Machine-learning estimates, not calculations

ML-estimated r2SCAN+rVV10 run on AuSn4(010) on a MnIr(101) substrate finished: work of separation = 2.28 J/m²
ML-estimated r2SCAN+rVV10 run on Mg(0001) on a CoSn(20-21) substrate finished: work of separation = 1.79 J/m²
ML-estimated r2SCAN+rVV10 run on MgAu(111) on a TiO(20-1) substrate finished: work of separation = 1.98 J/m²
ML-estimated r2SCAN+rVV10 run on TiO(20-1) on a LaS(100) substrate finished: work of separation = 1.09 J/m²
ML-estimated r2SCAN+rVV10 run on Li3P(10-10) on a hexagonal Si3N4(10-10) substrate finished: work of separation = 2.3 J/m²
ML-estimated r2SCAN+rVV10 run on ZrMo2(111) on a Cr(111) substrate finished: work of separation = 4.49 J/m²
ML-estimated r2SCAN+rVV10 run on ScNi2(111) on a Be(0001) substrate finished: work of separation = 4.23 J/m²
ML-estimated r2SCAN+rVV10 run on Pb(001)/tungsten carbide-type TaN(10−10) stack (remark: this method has passed no lab check, and failed one on pairs that react) finished: work of separation = 0.84 J/m²
ML-estimated r2SCAN+rVV10 run on I4/mcm W2B(001) on I4/mmm Pt2Si(112) finished: work of separation = 4.57 J/m²
ML-estimated r2SCAN+rVV10 run on KrF2(101) on a BaNb2O6(001) substrate finished: work of separation = 0.76 J/m²
ML-estimated r2SCAN+rVV10 run on CuGaSe2(110) on a Bi2Al4O9(100) substrate finished: work of separation = 0.5 J/m²
ML-estimated r2SCAN+rVV10 run on V8N(100) on a NaCl(100) substrate (remark: this method failed a lab check: work of separation) finished: work of separation = 0.56 J/m²